crystal	space group	functional	remark	result
Sc6PdAs2	P-62m	ML-PBEsol	-	compression modulus 90 GPa
melt-quenched amorphous 78.9SiO<sub>2</sub>-14.3Y<sub>2</sub>O<sub>3</sub>-6.9TiO<sub>2</sub> (mol%)	-	ML-HSE06	a learned potential made the glass	predicted band gap including tail states 5.0 eV
BaGa<sub>4</sub>Te<sub>7</sub>	#7	ML-r²SCAN	-	formation energy -0.7 eV atom⁻¹
InAlP (In fraction 0.125)/In<sub>0.1875</sub>Al<sub>0.1875</sub>Ga<sub>0.625</sub>As heterostructure on GaAs(110)	-	ML-HSE06 + spin-orbit coupling	this method failed a lab check	valence band offset E<sub>v</sub>(In<sub>0.125</sub>Al<sub>0.875</sub>P) − E<sub>v</sub>(In<sub>0.1875</sub>Al<sub>0.1875</sub>Ga<sub>0.625</sub>As) -0.9 eV
SrTiO<sub>3</sub>/YInO<sub>3</sub> heterostructure on LSAT(001)	-	an ML model of a dielectric-dependent hybrid + spin-orbit coupling	this method failed a lab check	valence band offset E<sub>v</sub>(SrTiO<sub>3</sub>) − E<sub>v</sub>(YInO<sub>3</sub>) 0.0 eV
Ca<sub>4</sub>Mn<sub>9</sub>Cu<sub>2</sub>O<sub>20</sub>	#113	ML-HSE06	-	predicted band gap E<sub>g</sub> 1.6 eV
a-Y<sub>0.9</sub>B<sub>0.1</sub>O<sub>1.5</sub>/4H-SiC	-	ML-r2SCAN with hybrid band edges	a learned potential made the glass; this method failed a lab check	conduction band offset E<sub>c</sub>(Y<sub>0.9</sub>B<sub>0.1</sub>O<sub>1.5</sub>) − E<sub>c</sub>(4H-SiC) 0.1 eV
InGaAs (In fraction 0.875)/In<sub>0.4375</sub>Al<sub>0.5625</sub>As<sub>0.4375</sub>P<sub>0.5625</sub> heterostructure on Ge(110)	-	ML-HSE06 + spin-orbit coupling	this method failed a lab check	conduction band offset E<sub>c</sub>(In<sub>0.4375</sub>Al<sub>0.5625</sub>As<sub>0.4375</sub>P<sub>0.5625</sub>) − E<sub>c</sub>(In<sub>0.875</sub>Ga<sub>0.125</sub>As) 0.7 eV